| formula | symmetry | method | plasma frequency [eV] |
|---|---|---|---|
| HfNiRhSbAs | P4/nmm | ML-DFT-r2SCAN | 3.17 |